Surrogate-model predictions for materials that may not exist

formula & method & remark & valence band offset ΔE_v (positive if lower in the second layer) [eV] \\
\hline
GaSb/In0.1875Al0.8125As on InP(001) & ML-HSE06 with spin–orbit coupling & this method failed a lab check & 1.22 \\
In0.6875Al0.3125As0.75Sb0.25/Zn0.3125Hg0.6875Se (substrate: InP(001)) & ML-HSE06 with spin–orbit coupling & this method failed a lab check & 0.51 \\
MgO/In0.25Al0.5625Ga0.1875N on ZnO(0001) & ML-HSE06 with spin–orbit coupling & this method failed a lab check & -0.62 \\
Ga0.9375Al0.0625Sb/InP (substrate: InP(001)) & ML-HSE06 with spin–orbit coupling & this method failed a lab check & 1.25 \\
Ge0.9375Si0.0625/Ge (substrate: GaAs(110)) & ML-HSE06 with spin–orbit coupling & this method failed a lab check & -0.05 \\
InAs/Zn0.375Cd0.625S0.625Se0.375 (substrate: InAs(001)) & ML-HSE06 with spin–orbit coupling & this method failed a lab check & 0.84 \\
AlAs/In0.1875Ga0.8125As0.4375P0.5625 on GaAs(110) & ML-HSE06 with spin–orbit coupling & this method failed a lab check & -0.34 \\
Hg0.375Zn0.625Se/Al0.375In0.625As (substrate: InP(001)) & ML-HSE06 with spin–orbit coupling & this method failed a lab check & -0.35 \\
Al0.4375Ga0.5625As/GaAs0.9375P0.0625 on ZnSe(001) & ML-HSE06 with spin–orbit coupling & this method failed a lab check & -0.24 \\
Al0.5In0.5P/Ga0.6875In0.3125P (substrate: Sn(110)) & ML-HSE06 with spin–orbit coupling & this method failed a lab check & -0.35 \\
AlAs/In0.625Al0.375As0.8125Sb0.1875 on GaSb(110) & ML-HSE06 with spin–orbit coupling & this method failed a lab check & -0.28 \\
Ga0.6875In0.3125N/Al0.75In0.25N (substrate: Al0.375Ga0.625N(10−10)) & ML-HSE06 with spin–orbit coupling & this method failed a lab check & 0.56 \\